| compound | space group | system | theory | remark | result |
|---|---|---|---|---|---|
| a-Se79Te11Ge10 | - | - | ML-r2SCAN+rVV10 | a learned potential made the glass | mass density (ρ) 4.41 g cm⁻³ |
| FeAu2 | Fddd | (101) facet | ML-r2SCAN meta-GGA | - | surface energy per unit area 1.11 J m-2 |
| Mg2HfN3 | I4/mmm | - | ML-r2SCAN, quasi-harmonic to first order | - | αV/3 at 300 K (r2SCAN) 9.7 ppm/K |
| Sn6Ge2O | P4/mnc | (001) facet | ML-r2SCAN meta-GGA | - | surface energy per unit area 0.37 J m-2 |
| ordered Sr3In0.5Al0.5 | R3m | - | ML-r2SCAN meta-GGA | - | formation energy from the elements -0.17 eV per atom |
| InAsSb (Sb fraction 0.0625)/In0.625Ga0.375As0.5Sb0.5 heterojunction (substrate: InP(001)) | - | - | ML-HSE06 + spin-orbit coupling | this method failed a lab check | ΔEc (second layer relative to the first layer) 0.41 eV |
| MnP9S15O9 | P-1 | temperature: 300 | ML-r2SCAN+rVV10 | - | average lattice thermal conductivity κL at 300 K without isotope scattering (Boltzmann transport equation, r2SCAN) 1.18 W/mK |
| a-Al2O3-P2O5-HfO2 (31.5 mol% P2O5 and 19.8 mol% HfO2, balance Al2O3) | - | - | ML-r2SCAN with HSE06's shift | a learned potential made the glass; this method failed a lab check | predicted band gap energy by the Tauc method 6.47 eV |